Be1 N2 Sn2 (Pmc2$_{1}$, no. 26) by ML-r2SCAN+rVV10 → solar energy absorption of an opaque layer 57 %
Pt1 Si1 Ti2 (I4/m, no. 87) by ML-r²SCAN → solar energy absorption of an opaque layer 43 %
NbMoSb4 (Cm) by ML-r²SCAN → solar energy absorption of an opaque layer 50 %
SrGa2Se (P21/m) by ML-r2SCAN+rVV10 → solar energy absorption of an opaque layer 56 %
NiAgZn4 (C2/m) by ML-r²SCAN → solar energy absorption of an opaque layer 29 %
As1 P1 Pd6 (P4/mbm, no. 127) by ML-r²SCAN → solar energy absorption of an opaque layer 42 %
NaYAl2P3Ir7 (I4/mmm) by ML-r²SCAN → solar energy absorption of an opaque layer 47 %
Al6 Ca2 Zr1 (P6/mmm, no. 191) by ML-r²SCAN → solar energy absorption of an opaque layer 44 %
Al1 Ga5 Sc4 (P4/mmm, no. 123) by ML-r²SCAN → solar energy absorption of an opaque layer 39 %
Pd5HgSe (P4/mmm) by ML-r²SCAN → solar energy absorption of an opaque layer 38 %
Au2 Bi2 Nb3 Pd2 W9 Zn6 (P1, no. 1) by ML-r²SCAN → solar energy absorption of an opaque layer 42 %
Yb4Pt7Ge6 (Im-3m) by ML-r²SCAN → solar energy absorption of an opaque layer 45 %